# Properties predicted by machine learning for materials that may not exist (not calculations)

[ML-r2SCAN+rVV10] BaCaMnSe3 (space group Cmcm, orthorhombic): electron mass (along c) = 0.83 m_e
[ML-DFT-r2SCAN] Ti7Zn10O24 (space group P1, triclinic): electron mass (along c) = 4.1 m_e
[ML-r2SCAN+rVV10] MgAl2Te4 (space group P-42m, tetragonal): electron mass (along c) = 0.46 m_e
[ML-r2SCAN+U] Ca5Y3Cr3Ti5O24 (space group P1, triclinic): electron mass (along c) = 1.72 m_e
[ML-DFT-r2SCAN] YbSrH4 (space group Cmc21, orthorhombic): electron mass (along c) = 0.85 m_e
[ML-r2SCAN+U] LiBeTiF7 (space group Cm): electron mass (along c) = 20.8 m_e
[ML-DFT-r2SCAN] LuHS (space group P-6m2): electron mass (along c) = 0.44 m_e
[ML-r2SCAN+rVV10] AgCuIn2Te4 (space group I-4, tetragonal): electron mass (along c) = 0.070 m_e